Values estimated by a neural network for known or invented materials (not calculations):

With ML-r2SCAN, we obtain for Rh5Ga2Ge [Pmm2] an interband imaginary permittivity ε″ at 2 eV of 27.2.
Calculations on Ga3Li8U3 [Immm, no. 71] with ML-r2SCAN yield an interband imaginary permittivity ε″ at 2 eV of 19.6.
Calculations on IrPd6Ta [Amm2, no. 38] with ML-r2SCAN yield an interband imaginary permittivity ε″ at 2 eV of 29.5.
With ML-r2SCAN, we obtain for AlCaSiZn2 [I-4m2, no. 119] an interband imaginary permittivity ε″ at 2 eV of 23.7.
Calculations on CuIn3Se7Ta2Ti [P2_1/m, no. 11] with ML-r2SCAN yield an interband imaginary permittivity ε″ at 2 eV of 10.5.
With ML-r2SCAN, we obtain for LuRh6Zn5 [Immm] an interband imaginary permittivity ε″ at 2 eV of 15.2.
With ML-r2SCAN, we obtain for CuMg4Y5 [Pmmm, no. 47] an interband imaginary permittivity ε″ at 2 eV of 14.9.
With ML-r2SCAN, we obtain for AlMg14Si [P-6m2, no. 187] an interband imaginary permittivity ε″ at 2 eV of 15.2.
Calculations on Ca2LaSc2Si9Zr3 [R3m, no. 160] with ML-r2SCAN yield an interband imaginary permittivity ε″ at 2 eV of 19.2.
With ML-r2SCAN, we obtain for Pd8PtTe2 [C2/m, no. 12] an interband imaginary permittivity ε″ at 2 eV of 19.8.
Calculations on AsCu4LaO10Ru3 [Cmmm, no. 65] with ML-r2SCAN yield an interband imaginary permittivity ε″ at 2 eV of 5.73.
With ML-r2SCAN, we obtain for Ru4Tm4Zn [I4/mmm, no. 139] an interband imaginary permittivity ε″ at 2 eV of 20.0.
Calculations on Cd2Nb2Pt10TcZr [Fm-3m, no. 225] with ML-r2SCAN yield an interband imaginary permittivity ε″ at 2 eV of 31.5.
With ML-r2SCAN, we obtain for PtRh3Si2 [Pmc2_1, no. 26] an interband imaginary permittivity ε″ at 2 eV of 20.9.
Calculations on HfRu3 [Pm-3m, no. 221] with ML-r2SCAN yield an interband imaginary permittivity ε″ at 2 eV of 17.3.
Calculations on SrBa2Cu9 [P21/m] with ML-r2SCAN yield an interband imaginary permittivity ε″ at 2 eV of 10.4.
Calculations on CaCuNiSc [Amm2, no. 38] with ML-r2SCAN yield an interband imaginary permittivity ε″ at 2 eV of 14.9.
With ML-r2SCAN, we obtain for PPtRu [F-43m, no. 216] an interband imaginary permittivity ε″ at 2 eV of 15.8.
Calculations on Au19Bi3Rh15V3 [Pnnm, no. 58] with ML-r2SCAN yield an interband imaginary permittivity ε″ at 2 eV of 25.7.
With ML-r2SCAN, we obtain for PaS [P6_3/mmc, no. 194] an interband imaginary permittivity ε″ at 2 eV of 15.5.
With ML-r2SCAN, we obtain for Hf6Cu3Ni3N2 [Fd-3m] an interband imaginary permittivity ε″ at 2 eV of 19.7.
With ML-r2SCAN, we obtain for MgCu5Sn2 [P4/mmm] an interband imaginary permittivity ε″ at 2 eV of 28.1.
With ML-r2SCAN, we obtain for Ta4V2Zr [Ama2, no. 40] an interband imaginary permittivity ε″ at 2 eV of 30.1.
With ML-r2SCAN, we obtain for Mg2Cu4Ga3Si [P-4m2] an interband imaginary permittivity ε″ at 2 eV of 15.8.